Surrogate-model predictions

When bromine incorporated on the oxygen sublattice complexed with a hydrogen interstitial defect (Br_O–H_i) in monoclinic hafnium oxide (P2_1/c) is calculated with ML-HSE (remark: shallow levels aren't counted), the transition level above valence band (0/-2) is 5.39 eV.